Estimates, from a fitted model

For each compound: ML-estimated coefficient of thermal conductivity [W m⁻¹ K⁻¹]; ML-estimated melting point T_m [kelvin]; ML-estimated bulk modulus [GPa]; ML-estimated formation enthalpy [eV/at.]; ML-estimated characteristic Debye temperature [K]
LaFe4Bi12 1.6 863 66 -0.05 171
NbTm₃O₇ 1.0 2342 143 -3.7 435
BiCdSrS₃F 0.79 1243 49.7 -1.5 237
CaNi3Ti4O12 2.9 1922 206 -2.7 658
H₉NiBr₂C₂O₄N 1.6 535 18.8 -0.73 283
Zn₂Ti₅Si₂C₄ 21 1965 161 -0.71 655
ZrCs₂TeO₆ 3.4 1736 112 -2.3 424
O₅.₂₅Se₁.₇₅Sm₂Zr₂ 2.6 2164 122 -3.4 376